Learned estimates of DFT results for possibly hypothetical materials (not first-principles results):

Formula	Theory	Remark	Predicted Tauc-plot optical bandgap [eV]
a-Se76Ga15Sb9	ML-r²SCAN with HSE06's shift	a learned potential made the glass; this method failed a lab check	1.3
amorphous Zr53Sc47 oxynitride with 47% N	ML-r²SCAN with HSE06's shift	a learned potential made the glass; this method failed a lab check	3.1
a-Ta0.37Zr0.32Hf0.31OxNy (N/(N+O) = 0.8)	ML-r²SCAN with HSE06's shift	a learned potential made the glass; this method failed a lab check	2.8
a-Ta2O5-TiO2-HfO2-TeO2 (16.1 mol% TiO2, 11.3 mol% HfO2 and 11.3 mol% TeO2, balance Ta2O5)	ML-r²SCAN with HSE06's shift	a learned potential made the glass; this method failed a lab check	4.4
a-WO3-B2O3-Al2O3-ZrO2 (18.7 mol% B2O3, 10.3 mol% Al2O3 and 6.5 mol% ZrO2, balance WO3)	ML-r²SCAN with HSE06's shift	a learned potential made the glass; this method failed a lab check	4.3
amorphous La58Zr32Ta10 oxide	ML-r²SCAN with HSE06's shift	a learned potential made the glass; this method failed a lab check	5.1
a-Se75As14Te11	ML-r²SCAN with HSE06's shift	a learned potential made the glass; this method failed a lab check	1.2
a-Ta2O5-TiO2-Nb2O5-GeO2 (26.2 mol% Ta2O5, 15.2 mol% GeO2 and 11.7 mol% Nb2O5, balance TiO2)	ML-r²SCAN with HSE06's shift	a learned potential made the glass; this method failed a lab check	4.3
amorphous Ge67Se33	ML-r²SCAN with HSE06's shift	a learned potential made the glass; this method failed a lab check	0.5
amorphous As49Te43S8	ML-r²SCAN with HSE06's shift	a learned potential made the glass; this method failed a lab check	0.8
amorphous As86Ta14 oxide	ML-r²SCAN with HSE06's shift	a learned potential made the glass; this method failed a lab check	4.5
a-TeO2-HfO2-WO3 (25 mol% HfO2 and 10 mol% WO3, balance TeO2)	ML-r²SCAN with HSE06's shift	a learned potential made the glass; this method failed a lab check	3.7
amorphous Zr59Sn41 oxide	ML-r²SCAN with HSE06's shift	a learned potential made the glass; this method failed a lab check	4.1
amorphous Zn65Fe25W10 oxide	ML-r²SCAN with HSE06's shift	a learned potential made the glass; this method failed a lab check	3.4
amorphous Hf98Zn2 oxide	ML-r²SCAN with HSE06's shift	a learned potential made the glass; this method failed a lab check	5.4
a-SiO2-Y2O3-CaO (17.7 mol% CaO and 10.5 mol% Y2O3, balance SiO2)	ML-r²SCAN with HSE06's shift	a learned potential made the glass; this method failed a lab check	6.6
a-HfO2-La2O3-Bi2O3 (21 mol% La2O3 and 6.4 mol% Bi2O3, balance HfO2)	ML-r²SCAN with HSE06's shift	a learned potential made the glass; this method failed a lab check	4.4
a-Si0.91Hf0.09OxNy (N/(N+O) = 0.48)	ML-r²SCAN with HSE06's shift	a learned potential made the glass; this method failed a lab check	4.3
a-Se73Te21Sb6	ML-r²SCAN with HSE06's shift	a learned potential made the glass; this method failed a lab check	0.9
amorphous Si95Y5 oxynitride with 43% N	ML-r²SCAN with HSE06's shift	a learned potential made the glass; this method failed a lab check	5.0
a-B2O3-ZnO-P2O5 (36.5 mol% B2O3 and 9.5 mol% P2O5, balance ZnO)	ML-r²SCAN with HSE06's shift	a learned potential made the glass; this method failed a lab check	5.2
a-Te51Zn32Zr9Ge8	ML-r²SCAN with HSE06's shift	a learned potential made the glass; this method failed a lab check	1.2
a-Te39Ba22Se21S18	ML-r²SCAN with HSE06's shift	a learned potential made the glass; this method failed a lab check	1.2
a-Zr0.45Ti0.29Hf0.26O2	ML-r²SCAN with HSE06's shift	a learned potential made the glass; this method failed a lab check	4.4